Task: estimate the ML-r²SCAN with hybrid band edges result for a Sc0.9Be0.1O1.45/GaN stack (remark: a learned potential made the glass; this method failed a lab check).
Answer: electron tunneling barrier 1.77 eV

Task: estimate the ML-r²SCAN with hybrid band edges result for a Ta0.6Y0.4O2.1/single-layer WS2 stack (remark: a learned potential made the glass; this method failed a lab check).
Answer: electron tunneling barrier 1.46 eV

Q: What does ML-r²SCAN with hybrid band edges give for amorphous La0.8Mg0.2O1.4 on Si3Ge (remark: a learned potential made the glass; this method failed a lab check)?
A: The electron tunneling barrier is 2.10 eV.

Q: What does ML-r²SCAN with hybrid band edges give for amorphous Al0.5La0.5O1.29N0.14 on GaN (remark: a learned potential made the glass; this method failed a lab check)?
A: The electron tunneling barrier is 1.89 eV.